ML estimates for real and hypothetical materials (not first-principles results).

ML-r²SCAN run on Au₂BMgNi (#123) finished: elastic constant C12 = 88 GPa
ML-r²SCAN+rVV10 run on FeMoS₃Te (#38) finished: Young's modulus = 57 GPa
ML-r²SCAN run on KBa3RuS6 (R-3c) finished: theoretical density = 4.16 g/cm3
ML-r²SCAN run on La₅Rh₁₅Si₄ (#123) finished: theoretical density = 9.5 g/cm3
ML-r²SCAN+rVV10 run on As₈Ca₃Hg₃K₁₀Te₆ (#115) finished: m*_DOS (electrons) = 0.53 m0
ML-r²SCAN run on Ni₄ORh₄ (#139) finished: bulk resistivity times mean free path along the axis where the product is largest = 11.0 ×10⁻¹⁶ Ω m²
ML-GW (G₀W₀@r²SCAN) run on NaNdO₂ (#166) (remark: 4f levels left out) finished: predicted E_g^dir = 6.32 eV
ML-r²SCAN+rVV10 shifted to the HSE06 gap run on K₂Li₂S₄Th (#12) finished: direct-transition absorption onset at α = 10 × 10⁴ cm⁻¹ = 4.22 eV
ML-r²SCAN run on InNi₂Y₅ (#140) finished: optical absorption per unit volume of a small spherical particle in water between 700 and 1350 nm = 5.72 μm²/μm³
ML-r²SCAN run on CMn₆Pt₂ (#225) finished: bulk modulus −V(∂P/∂V) = 136 GPa
ML-r²SCAN+rVV10 run on AgBr₁₂Fr₂LaNa₂Sn (#2) finished: predicted minimum vertical band gap in the presence of SOC = 1.15 eV
ML-r²SCAN+rVV10 run on Cmcm TiSi2(010) on P-6m2 TaN(11-20) finished: work function of TiSi₂ minus that of TaN = -0.51 eV
ML-r²SCAN run on CoInRh₄Zn₂ (#187) finished: speed of longitudinal sound waves = 5.15 km s⁻¹
ML-r²SCAN run on GeHfRh₅ (#123) finished: density of states at the Fermi energy = 0.674 per eV per atom
ML-r²SCAN run on Sc3U3Se2S4 (R3m) finished: net spin moment = 0.001 μB per atom
ML-r²SCAN run on FeLi₂Pd₃ (#65) finished: minimum plasma frequency = 4.37 eV